* Ag3Ba2Pt (Fmmm, no. 69): ML-r²SCAN resistivity–mean free path product along the best axis 21.2 ×10⁻¹⁶ Ω m²
* ZrTaTiGa3 (R3m): ML-r²SCAN single-crystal elastic constant C11 262 GPa
* CuZn (110) deposited on tugarinovite-structured MoO2 (010): ML-r2SCAN+rVV10 (remark: this method failed a lab check) θ_c 114 deg
* BaCF2O3Zn (P63/m, no. 176), S_F, Δμ at the growth limit of lowest defect ΔH_f: ML-r2SCAN with HSE06 band edges (remark: further charges may be stable) E_form at the VBM (q = -1) 5.99 eV
* C5H6N2OS (P21/c, no. 14), Br_O: ML-DD-RSH-CAM (remark: further charges may be stable) (+/0) donor level below the conduction band 2.83 eV
* MgNTaY2 (P4/mmm, no. 123): ML-r²SCAN Pugh ratio (K/G) 1.50
* Ba2NiO6Te (Fm-3m, no. 225): ML-r²SCAN phonon contribution to the Helmholtz free energy (T = 100 K) 55.3 meV per atom
* GeO5Pb3 (P-43m, no. 215): ML-r²SCAN predicted derivative of the smallest direct gap with respect to ln V 0.83 eV
* Hg3AsS4Br (P63/m): ML-r2SCAN+rVV10 shifted to the HSE06 gap refractive-index anisotropy at 589 nm 0.39
* Ga2MgN4Si (I-4, no. 82): ML-HSE06 predicted smallest direct band-gap energy E_g,dir 4.37 eV
* MgS2Y4 (Cmcm, no. 63): ML-r²SCAN reflectance at the dip 37.3 %
* CeMg2O8V3 (R-3, no. 148): ML-r2SCAN+U κ_min 1.62 W m-1 K-1